{"formula": "Ag6 Br5 Cl1", "sg": "#156", "xc": "ML-HSEsol", "remark": "without LO-TO splitting", "highest Γ-point phonon frequency [cm⁻¹]": 201}
{"formula": "Cu10 Ge4 P5 Sb15 Si6", "sg": "#186", "xc": "ML-r²SCAN", "remark": "without LO-TO splitting", "highest Γ-point phonon frequency [cm⁻¹]": 447}